# Values estimated by a neural network for possibly hypothetical materials

Calculations on amorphous SiO2/HfO2 with an oxide layer of 50% Ac and 50% Ce, at 3.6×10¹⁴ cations/cm² with ML-r2SCAN meta-GGA (remark: a learned potential made the glass; this method failed a lab check; the HfO2 is largely crystalline) yield a threshold voltage shift of -0.54 V.
Calculations on an amorphous SiO2/HfO2 gate stack with 50% Ca–50% V oxide dipole layer with ML-r2SCAN meta-GGA (remark: a learned potential made the glass; this method failed a lab check; the HfO2 is largely crystalline) yield a threshold voltage shift of -0.46 V.
Calculations on a-SiO2/a-HfO2 (oxide layer: 50% In + 50% Lu, 10.9×10¹⁴ cations/cm²) with ML-r2SCAN meta-GGA (remark: a learned potential made the glass; this method failed a lab check; the HfO2 is largely crystalline) yield a threshold voltage shift of -0.17 V.
With ML-r2SCAN meta-GGA, we obtain for an amorphous SiO2/HfO2 gate stack with 75% Sn–25% Be oxide dipole layer (remark: a learned potential made the glass; this method failed a lab check; the HfO2 is largely crystalline) a threshold voltage shift of 0.00 V.
Calculations on an amorphous SiO2/HfO2 gate stack with 75% P–25% C oxide dipole layer with ML-r2SCAN meta-GGA (remark: a learned potential made the glass; this method failed a lab check; the HfO2 is largely crystalline) yield a threshold voltage shift of -0.56 V.
Calculations on an amorphous SiO2/HfO2 gate stack with 50% Al–50% Li oxide dipole layer with ML-r2SCAN meta-GGA (remark: a learned potential made the glass; this method failed a lab check; the HfO2 is largely crystalline) yield a threshold voltage shift of -0.51 V.
With ML-r2SCAN meta-GGA, we obtain for an amorphous SiO2/HfO2 gate stack with 50% Gd–50% Pm oxide dipole layer (remark: a learned potential made the glass; this method failed a lab check; the HfO2 is largely crystalline) a threshold voltage shift of -0.51 V.
Calculations on an amorphous SiO2/HfO2 gate stack with 75% Mg–25% Zr oxide dipole layer with ML-r2SCAN meta-GGA (remark: a learned potential made the glass; this method failed a lab check; the HfO2 is largely crystalline) yield a threshold voltage shift of -0.28 V.
With ML-r2SCAN meta-GGA, we obtain for an amorphous SiO2/HfO2 gate stack with 75% Sr–25% Ag oxide dipole layer (remark: a learned potential made the glass; this method failed a lab check; the HfO2 is largely crystalline) a threshold voltage shift of -1.25 V.
With ML-r2SCAN meta-GGA, we obtain for an amorphous SiO2/HfO2 gate stack with 75% Al–25% P oxide dipole layer (remark: a learned potential made the glass; this method failed a lab check; the HfO2 is largely crystalline) a threshold voltage shift of 0.06 V.
With ML-r2SCAN meta-GGA, we obtain for amorphous SiO2/HfO2 with an oxide layer of 50% Nb and 50% Tl (remark: a learned potential made the glass; this method failed a lab check; the HfO2 is largely crystalline) a threshold voltage shift of -0.64 V.
With ML-r2SCAN meta-GGA, we obtain for the amorphous SiO2/HfO2 interface modified by a layer of strontium oxide (remark: a learned potential made the glass; this method failed a lab check; the HfO2 is largely crystalline) a threshold voltage shift of -1.15 V.
Calculations on an amorphous SiO2/HfO2 gate stack with 75% Na–25% Gd oxide dipole layer with ML-r2SCAN meta-GGA (remark: a learned potential made the glass; this method failed a lab check; the HfO2 is largely crystalline) yield a threshold voltage shift of -1.35 V.
With ML-r2SCAN meta-GGA, we obtain for an amorphous SiO2/HfO2 gate stack with 75% Sr–25% Ba oxide dipole layer (remark: a learned potential made the glass; this method failed a lab check; the HfO2 is largely crystalline) a threshold voltage shift of -1.23 V.
With ML-r2SCAN meta-GGA, we obtain for a-SiO2/a-HfO2 (oxide layer: 50% Pm + 50% Zr, 3.6×10¹⁴ cations/cm²) (remark: a learned potential made the glass; this method failed a lab check; the HfO2 is largely crystalline) a threshold voltage shift of -0.33 V.
With ML-r2SCAN meta-GGA, we obtain for an amorphous SiO2/HfO2 gate stack with 75% Sr–25% Pr oxide dipole layer (remark: a learned potential made the glass; this method failed a lab check; the HfO2 is largely crystalline) a threshold voltage shift of -1.05 V.
Calculations on amorphous SiO2/HfO2 with an oxide layer of 75% V and 25% Mo with ML-r2SCAN meta-GGA (remark: a learned potential made the glass; this method failed a lab check; the HfO2 is largely crystalline) yield a threshold voltage shift of -0.24 V.
With ML-r2SCAN meta-GGA, we obtain for amorphous SiO2/HfO2 with an oxide layer of 75% P and 25% Be (remark: a learned potential made the glass; this method failed a lab check; the HfO2 is largely crystalline) a threshold voltage shift of -0.31 V.
Calculations on amorphous SiO2/HfO2 with an oxide layer of 75% C and 25% Mg with ML-r2SCAN meta-GGA (remark: a learned potential made the glass; this method failed a lab check; the HfO2 is largely crystalline) yield a threshold voltage shift of -0.54 V.
With ML-r2SCAN meta-GGA, we obtain for amorphous SiO2/HfO2 with an oxide layer of 75% V and 25% Ce (remark: a learned potential made the glass; this method failed a lab check; the HfO2 is largely crystalline) a threshold voltage shift of -0.36 V.
Calculations on amorphous SiO2/HfO2 with an oxide layer of 75% Ti and 25% Po with ML-r2SCAN meta-GGA (remark: a learned potential made the glass; this method failed a lab check; the HfO2 is largely crystalline) yield a threshold voltage shift of -0.57 V.
Calculations on amorphous SiO2/HfO2 with an oxide layer of 75% Pm and 25% Eu with ML-r2SCAN meta-GGA (remark: a learned potential made the glass; this method failed a lab check; the HfO2 is largely crystalline) yield a threshold voltage shift of -0.52 V.
With ML-r2SCAN meta-GGA, we obtain for the a-SiO2/tungsten oxide/a-HfO2 heterostructure with an interlayer cation sheet density of 10.9×10¹⁴ cm⁻² (remark: a learned potential made the glass; this method failed a lab check; the HfO2 is largely crystalline) a threshold voltage shift of -0.22 V.
Calculations on an amorphous SiO2/HfO2 gate stack with 75% Ge–25% Yb oxide dipole layer with ML-r2SCAN meta-GGA (remark: a learned potential made the glass; this method failed a lab check; the HfO2 is largely crystalline) yield a threshold voltage shift of -0.09 V.